Note: every value here is a machine-learned estimate of the named method's result; none was calculated or measured. Some random noise has been added.

For CuPd(110) on YVO₄(100) with 0.21 ML of carbon trapped beneath the film (remark: not checked against measurements), ML-r2SCAN gives the relaxed separation work (lower of the values for leaving the impurity on the film or on the substrate) as 0.5 J m⁻².
Next is CoSi(110) covered first with nitrogen at a coverage of 0.29 ML and then with TiN(001) (remark: not checked against measurements), where ML-r2SCAN puts the interfacial work of separation (both surfaces relaxed, impurity retained by the one that binds it more strongly) at about 0.97 J m⁻².
ML-r2SCAN+rVV10 relaxed work of separation for the Cu(001)/VSi-ended V₃Si(001) interface with boron at an areal density of 4.6 nm^-2 (remark: this method has passed no lab check, and failed one on pairs that react): about 4.1 J m⁻².
If you need the work of separation (relaxed separated slabs minus the joined interface, per unit area, with the impurity on its preferred side) for the Sc(0001)/VB(101) interface after the addition of manganese at 4.4 atoms per nm² (remark: this method has passed no lab check, and failed one on pairs that react), ML-r2SCAN+rVV10 gives 4.5 J m⁻².
For Bi(0001) in contact with LaB₆(111) across an interface containing 9.2 atoms/nm² of oxygen (remark: not checked against measurements), the relaxed separation work (lower of the values for leaving the impurity on the film or on the substrate) expected from ML-r2SCAN is about 0.21 J m⁻².
With exchange and correlation described by ML-r2SCAN+rVV10, the impurity-modified work of separation for the Bi(0001)/Mo₂C(111) boundary decorated with hydrogen at 1.12 monolayer coverage (remark: this method has passed no lab check, and failed one on pairs that react) is 1.1 J m⁻².
This section concerns the Ti(0001)-on-VSi-ended V₃Si(001) interface carrying hydrogen at a coverage of 0.93 ML (remark: not checked against measurements), whose relaxed separation energy per unit area in ML-r2SCAN is 3.2 J m⁻².
For Nb(110) on baddeleyite-structured HfO₂(1̄11) with 6.9 atoms/nm² of hydrogen between them (remark: not checked against measurements), we find the ML-r2SCAN relaxed adhesion energy (work per area to split the interface, minimized over which surface keeps the impurity) to be 1.1 J m⁻².
For reference, the ML-r2SCAN+rVV10 relaxed adhesion energy (work per area to split the interface, minimized over which surface keeps the impurity) for the Ca(001)/ScB₂(101̄1) boundary decorated with hydrogen at 0.38 monolayer coverage (remark: this method has passed no lab check, and failed one on pairs that react) is about 1.5 J m⁻².
The predicted relaxed interfacial work of separation for Ir(001) bonded to Y₂O₃(110) with 5.1e14 atoms/cm² of zirconium in between (remark: not checked against measurements), using ML-r2SCAN, is 2.37 J m⁻².
Our ML-r2SCAN+rVV10 estimate of the work of separation (relaxed, with the impurity staying on whichever surface gives the lower energy) for the Al(111)/Ti-ended TiB₂(0001) stack with manganese at a dose of 9.0e14 cm^-2 between the layers (remark: this method has passed no lab check, and failed one on pairs that react) is 5.1 J m⁻².
Result for the Re(0001)/MoO₂(1̄01) interface with nitrogen at an areal density of 3.7 nm^-2 (remark: this method has passed no lab check, and failed one on pairs that react), ML-r2SCAN+rVV10 level, relaxed film-substrate work of separation: 2.1 J m⁻².
In the case of Ta(110) on Pd₂Si(101̄1) with 0.91 ML of chlorine where the two meet (remark: not checked against measurements), the film-substrate work of separation (including relaxation, with the impurity remaining on the surface where it is more stable) from ML-r2SCAN is 0.4 J m⁻².
In ML-r2SCAN, the work of separation (relaxed separated slabs minus the joined interface, per unit area, with the impurity on its preferred side) associated with an overlayer of Bi(0001) on NiSi(111) with 5.3 phosphorus atoms per square nanometre at the buried interface (remark: not checked against measurements) is 0.25 J m⁻².
